| compound | space group | method | electron effective mass m* [mₑ] |
|---|---|---|---|
| orthorhombic AgTiVO₅ | Ama2 | ML-r²SCAN+rVV10 | 1.99 |
| triclinic Gd₆Mn₂Ga₂Te₇S₇ | P1̄ | ML-r2SCAN | 1.95 |
| monoclinic Cs₄K₃RbO₄ | Cm | ML-r²SCAN+rVV10 | 0.45 |
| rhombohedral scandium(III) sulfide | R3m | ML-r²SCAN+rVV10 | 0.92 |